Within ML-r2SCAN+rVV10 with HSE06 band edges, P63/mmc Zr2InN(0001) on P212121 Ag2GeO3(011) (remark: this method failed a lab check) is found to have a Φ_Bn of -0.11 eV. Within ML-r2SCAN+rVV10 with HSE06 band edges, the Heusler Co2MnGe (100)/orthorhombic SiS2 (010) interface (remark: this method failed a lab check) is found to have a Φ_Bn of 2.11 eV. Within ML-r2SCAN+rVV10 with HSE06 band edges, Cmcm SrSn(010) on Pm-3m SrTiO3(100) (remark: this method failed a lab check) is found to have a Φ_Bn of 0.09 eV. Within ML-r2SCAN+rVV10 with HSE06 band edges, the hexagonal Zr (0001)/orthorhombic InI (010) interface (remark: this method failed a lab check) is found to have a Φ_Bn of 0.58 eV. the fcc Ni (110)/orthorhombic Ta3I7 (001) interface was studied in ML-r2SCAN+rVV10 with HSE06 band edges (remark: this method failed a lab check), where its Φ_Bn equals 0.54 eV. the trigonal ZrTe2 (0001)/α-CdP2 (100) interface was studied in ML-r2SCAN+rVV10 with HSE06 band edges (remark: this method failed a lab check), where its Φ_Bn equals 1.81 eV. Fm-3m Cu(111) on P42/mnm TiO2(100) was studied in ML-r2SCAN+rVV10 with HSE06 band edges (remark: this method failed a lab check), where its Φ_Bn equals 0.46 eV. Within ML-r2SCAN+rVV10 with HSE06 band edges, Cmcm NbB(010) on P63/mmc BaAgP(0001) (remark: this method failed a lab check) is found to have a Φ_Bn of 0.73 eV. Within ML-r2SCAN+rVV10 with HSE06 band edges, the cubic SrMg (110)/cubic Si (110) interface (remark: this method failed a lab check) is found to have a Φ_Bn of 0.52 eV. Within ML-r2SCAN+rVV10 with HSE06 band edges, Fm-3m LaSe(100) on F-43m InAs(110) (remark: this method failed a lab check) is found to have a Φ_Bn of -0.41 eV. the tetragonal MoSi2 (001)/tetragonal ZnF2 (100) interface, lattice match 2 was studied in ML-r2SCAN+rVV10 with HSE06 band edges (remark: this method failed a lab check), where its Φ_Bn equals 1.21 eV. the hexagonal Yb3Si5 (10-10)/tetragonal Ba2SnO4 (001) interface, lattice match 2 was studied in ML-r2SCAN+rVV10 with HSE06 band edges (remark: this method failed a lab check), where its Φ_Bn equals 0.81 eV. the hexagonal Ti5Si3 (0001)/cubic Mg2Sn (110) interface was studied in ML-r2SCAN+rVV10 with HSE06 band edges (remark: this method failed a lab check), where its Φ_Bn equals 0.10 eV. Pnnm Pd2B(010) on P63/mmc Zr2N2S(0001) was studied in ML-r2SCAN+rVV10 with HSE06 band edges (remark: this method failed a lab check), where its Φ_Bn equals 0.05 eV. the ZrSi2-type HfGe2 (010)/cubic Sc2O3 (100) interface was studied in ML-r2SCAN+rVV10 with HSE06 band edges (remark: this method failed a lab check), where its Φ_Bn equals 1.31 eV. Within ML-r2SCAN+rVV10 with HSE06 band edges, the hexagonal Ta2AlC (0001)/cubic Rb2O (111) interface (remark: this method failed a lab check) is found to have a Φ_Bn of 2.10 eV.